Compound; Symmetry; Theory; Cohesive energy [eV/atom]
Be3CrGe3Pt2; Pmma; ML-r2SCAN; 4.47
monoclinic La2TbWN5; #9; ML-r2SCAN; 6.34
monoclinic MgSn2F6; #14; ML-r2SCAN; 4.30
monoclinic Ag4Zn5Ga2; #12; ML-r2SCAN; 2.17